Rough figures, taken from calculations and perturbed at random

The Al_Si-Na_i pair in α-quartz SiO2 was studied in approximate HSE06, where its transition level above valence band (+1/0) equals 0.35 eV.